Rough figures, taken from calculations and perturbed at random.

Approximate DFT-HSE06 | Ca_i migration in α-quartz silica (q=+2) | ΔE_m ([0 0 1] direction) | about 0.2 eV
For the (1 0 0) in-plane migration barrier for F_i migration in monoclinic zirconia (q=-1) (remark: The lowest form's or the saddle's largest moves, in the smaller cell and then in HSE06, add up to over 0.8 Å, so HSE06's value is less sure), the approximate DFT-r2SCAN value is about 1.2 eV.
With the approximate DFT-r2SCAN functional, the ΔE_m ([0 0 1] direction) for Na_i migration in rutile germanium dioxide (q=+1) works out to 0.08 eV.
We consider diffusion of Ga-site Sc via Ga vacancies in gallium antimonide (GaSb) (q=-3), for which the approximate DFT-HSE06 energy barrier for three-dimensional migration is 1.53 eV.
Note that the approximate DFT-r2SCAN (1 0 0) in-plane migration barrier for Fe_i migration in monoclinic zirconia (q=0, unpaired electrons: 2) is 2.55 eV.
Property: energy barrier for three-dimensional migration; system: Au migration by the interstitial mechanism in ZnTe (F-43m, zinc-blende, charge -1); approximate DFT-HSE06 value: 0.00 eV.
When Ru_i migration in germanium (Ge) (q=0, unpaired electrons: 2) is treated with approximate DFT-r2SCAN, the energy barrier for three-dimensional migration is 0.1 eV.
